None of the values below was calculated or measured; each is a machine-learned estimate of what the named method would yield. Some random noise has been added.

Within ML-predicted hybrid DFT (HSE06), the binding energy (positive if they attract) (between neutral defects) for the gold–zinc complex (Au_Ca–Zn_i) in cubic CaF2 comes to 7.30 eV.
ML-predicted hybrid DFT (HSE06) | an extra Au atom on the monolayer in the first coordination shell of H occupying one Se site in MoSe₂ monolayer | neutral binding energy (referenced to the two isolated neutral defects, positive if pairing is favoured) | about 1.61 eV
Here the complex binding energy for neutral defects (positive if bound) for a Zr interstitial neighboring a Zn interstitial in zincblende InP (F-43m) is given by ML-predicted hybrid DFT (HSE06) as about 0.39 eV.
With the ML-predicted hybrid DFT (HSE06) functional, the binding energy Eb (neutral pair from neutral constituents, isolated defects minus complex) for As_Cd–P_Te in cubic CdTe works out to 1.61 eV.
We consider a missing Hf atom neighboring a Na dopant on a Si site in HfSiO$_{4}$ (I4$_{1}$/amd), for which the ML-predicted hybrid DFT (HSE06) binding energy for neutral pair from neutral constituents (positive if bound) is about 2.6 eV.
The binding energy Eb (neutral pair from neutral constituents, isolated defects minus complex) for As on O's site next to H on O's site in rutile SnO2 (P42/mnm), according to ML-predicted hybrid DFT (HSE06), is about 0.4 eV.
System: C on O's site next to interstitial Zn in β-Ga2O3 (C2/m); functional: ML-predicted hybrid DFT (HSE06); E$_{b}$ (neutral pair from neutral constituents, energy released on pairing): about 2.2 eV.
If you need the association energy for neutral pair from neutral constituents (energy cost of separating the pair) for the complex formed by a native aluminum interstitial and a substitutional carbon impurity at the oxygen site in rhombohedral LaAlO3 (#167), ML-predicted hybrid DFT (HSE06) gives about 5.5 eV.
The ML-predicted hybrid DFT (HSE06) value of the binding energy E_b (neutral pair from neutral constituents, positive means attraction) for V_Al–Si_La in rhombohedral perovskite LAO is about 7.4 eV.
According to ML-predicted hybrid DFT (HSE06), the binding energy (neutral defects, isolated defects minus complex) for an As_O-Nb_In pair in bixbyite indium oxide equals 1.0 eV.
In the ML-predicted hybrid DFT (HSE06) description of the sulfur–tin complex (S_O–Sn_Ga) in monoclinic gallium oxide, the binding energy E_b (neutral defects, positive means attraction) is -0.45 eV.
Turning to the Ag_Ge-V_Ge associate in tetragonal GeO2, the ML-predicted hybrid DFT (HSE06) binding energy (positive if they attract) (between neutral defects) amounts to 1.1 eV.
